Surrogate-model predictions

ML-estimated HSE06 predicts that the Pt_Si-Mn_i pair in silicon has a pair binding energy for a Fermi level at the conduction band's bottom of 1.46 eV.
surrogate r2SCAN predicts that diffusing As interstitials in charge state +3 in LaAlO3 (rhombohedral) has a hopping barrier for long-range diffusion of 1.98 eV.
ML-estimated HSE06 gives interstitially diffusing Au in charge state +2 in Hf0.5Zr0.5O2 in hafnia's polar orthorhombic form, with Hf and Zr in alternate (001) planes a rate-limiting migration barrier of 1.74 eV.
surrogate HSE predicts that a defect pair of vanadium at an interstitial site and Zn at a substitutional site in C (carbon) in Fd-3m, #227 (remark: shallow levels aren't counted) has a (0/-) charge transition level below the CBM of 1.96 eV.
estimated HSE06 gives a single Be interstitial directly beside the C-on-O substitution in β-Ga2O3 (remark: shallow levels aren't counted) a transition level for +2/0 relative to the VBM of 2.44 eV.
ML-HSE06 gives S replacing a N atom beside a Mo_Al substitution in wurtzite AlN (remark: shallow levels aren't counted) a ε(+1/0) above the valence band maximum of 3.83 eV.
ML-estimated HSE06 gives the nearest-neighbour pair of an extra F atom between lattice sites and the La_Ga substitutional defect in zinc-blende GaSb a binding energy of the +1 complex of 0.34 eV.
ML-r2SCAN gives N-site Cl with an adjacent N vacancy [-1] in BN in P63/mmc (hexagonal) a diffusion barrier of 5.69 eV.
ML-HSE06 predicts that the Mg-on-In substitution as a nearest neighbour of substitutional Mn on the In site in zinc-blende InP in F-43m (remark: shallow levels aren't counted) has a distance of the 0/-1 level below the conduction band of 0.86 eV.
ML-predicted r2SCAN gives Cl_int carrying total charge +1 in WS2 in P63/mmc (bulk 2H) an energy barrier for diffusion (excluding formation) of 1.24 eV.
ML-estimated HSE06 predicts that the Al_Zn-Sb_Zn complex in wurtzite ZnO (remark: shallow levels aren't counted) has a transition level above valence band (+3/+2) of 1.25 eV.
estimated HSE06 gives C on interstitial sites in charge state -1 in zinc-blende GaP a migration barrier of 1 eV.